Task: estimate the ML-r²SCAN result for glassy Si₀.₇₈Al₀.₂₂O₀.₇₂N₀.₇₈ (remark: a learned potential made the glass).
Answer: static dielectric constant 7.21

Task: estimate the ML-r²SCAN result for amorphous Zn74P11Si10Ge5 oxide (remark: a learned potential made the glass).
Answer: static dielectric constant 10.2

Q: What does ML-r²SCAN give for glassy Si₀.₅₅La₀.₄₅O₁.₆₄₅N₀.₀₈₇ (remark: a learned potential made the glass)?
A: The static dielectric constant is 13.3.

Q: What does ML-r²SCAN give for glassy 51.8SiO₂-20.5Al₂O₃-27.7SrO (mol%) (remark: a learned potential made the glass)?
A: The static dielectric constant is 7.29.

Task: estimate the ML-r²SCAN result for glassy 80.2TiO₂-9.3Nb₂O₅-7Bi₂O₃-3.5SiO₂ (mol%) (remark: a learned potential made the glass).
Answer: static dielectric constant 29.7

Task: estimate the ML-r²SCAN result for glassy Al₀.₅₅La₀.₂₇Hf₀.₁₈O₀.₆₈₂N₀.₆₀₅ (remark: a learned potential made the glass).
Answer: static dielectric constant 17.2

Q: What does ML-r²SCAN give for amorphous Zr66Al18Si16 oxynitride with 50% N (remark: a learned potential made the glass)?
A: The static dielectric constant is 22.2.

Task: estimate the ML-r²SCAN result for glassy Si₇₂H₁₅N₆O₇ (density 2.322 g/cm³) (remark: a learned potential made the glass).
Answer: static dielectric constant 14.0

Q: What does ML-r²SCAN give for amorphous Si52Mg48 oxide (remark: a learned potential made the glass)?
A: The static dielectric constant is 6.82.

Task: estimate the ML-r²SCAN result for glassy 25.5In₂O₃-20.4Al₂O₃-30.7SiO₂-23.4SnO₂ (mol%) (remark: a learned potential made the glass).
Answer: static dielectric constant 10.8

Q: What does ML-r²SCAN give for glassy 59TiO₂-41SiO₂ (mol%) (remark: a learned potential made the glass)?
A: The static dielectric constant is 11.7.

Task: estimate the ML-r²SCAN result for glassy 69SiO₂-11.1Y₂O₃-14TiO₂-5.8Al₂O₃ (mol%) (remark: a learned potential made the glass).
Answer: static dielectric constant 7.8

Q: What does ML-r²SCAN give for glassy 73.9Ta₂O₅-26.1ZrO₂ (mol%) (remark: a learned potential made the glass)?
A: The static dielectric constant is 19.6.

Task: estimate the ML-r²SCAN result for melt-quenched amorphous Ga₂₆Ge₂₃Pb₅₁ (remark: a learned potential made the glass).
Answer: static dielectric constant 26.3

Q: What does ML-r²SCAN give for glassy Ge₅₇Si₆S₃₇ (remark: a learned potential made the glass)?
A: The static dielectric constant is 18.3.

Task: estimate the ML-r²SCAN result for glassy 36.1Sc₂O₃-57.1ZrO₂-6.8HfO₂ (mol%) (remark: a learned potential made the glass).
Answer: static dielectric constant 22.4

Task: estimate the ML-r²SCAN result for glassy Ta₀.₆₉Y₀.₃₁O₁.₁₆₄N₀.₆₈₄ (remark: a learned potential made the glass).
Answer: static dielectric constant 23.1

Q: What does ML-r²SCAN give for amorphous Hf74Y26 oxide (remark: a learned potential made the glass)?
A: The static dielectric constant is 19.3.

Q: What does ML-r²SCAN give for glassy Ge₁₈Se₄₆Te₃₆ (remark: a learned potential made the glass)?
A: The static dielectric constant is 14.8.

Q: What does ML-r²SCAN give for glassy Al₀.₇₇Ba₀.₂₃O₁.₀₇₇N₀.₂₀₅ (remark: a learned potential made the glass)?
A: The static dielectric constant is 10.4.

Task: estimate the ML-r²SCAN result for glassy Hf₀.₅₆Al₀.₂₉Si₀.₁₅O₁.₁₂₉N₀.₄₈₄ (remark: a learned potential made the glass).
Answer: static dielectric constant 15.9

Task: estimate the ML-r²SCAN result for glassy Zr₁₁Se₁₂Sr₇₇ (remark: a learned potential made the glass).
Answer: static dielectric constant 14.1

Task: estimate the ML-r²SCAN result for amorphous In47W28Hf25 oxide (remark: a learned potential made the glass).
Answer: static dielectric constant 15.6

Q: What does ML-r²SCAN give for glassy Hf₀.₉Sr₀.₁O₁.₆₈₁N₀.₁₄₆ (remark: a learned potential made the glass)?
A: The static dielectric constant is 19.0.

Q: What does ML-r²SCAN give for amorphous Ta84Fe16 oxide (remark: a learned potential made the glass)?
A: The static dielectric constant is 18.7.

Task: estimate the ML-r²SCAN result for glassy 63.2La₂O₃-29.1TiO₂-7.7Ta₂O₅ (mol%) (remark: a learned potential made the glass).
Answer: static dielectric constant 25.0

Q: What does ML-r²SCAN give for glassy 19.8Ta₂O₅-28.7SrO-26.3SiO₂-25.1HfO₂ (mol%) (remark: a learned potential made the glass)?
A: The static dielectric constant is 12.8.

Task: estimate the ML-r²SCAN result for glassy 53.7Bi₂O₃-37.4ZnO-8.9Ta₂O₅ (mol%) (remark: a learned potential made the glass).
Answer: static dielectric constant 25.0

Task: estimate the ML-r²SCAN result for glassy As₁₄Sn₅Te₃₁Se₅₀ (remark: a learned potential made the glass).
Answer: static dielectric constant 18.6

Task: estimate the ML-r²SCAN result for amorphous Hf81Lu12Y7 oxynitride with 18% N (remark: a learned potential made the glass).
Answer: static dielectric constant 20.7

Q: What does ML-r²SCAN give for glassy 78.2Ga₂O₃-18.2MgO-3.6In₂O₃ (mol%) (remark: a learned potential made the glass)?
A: The static dielectric constant is 11.3.

Task: estimate the ML-r²SCAN result for amorphous Ti50Hf33S17 oxide (remark: a learned potential made the glass).
Answer: static dielectric constant 18.7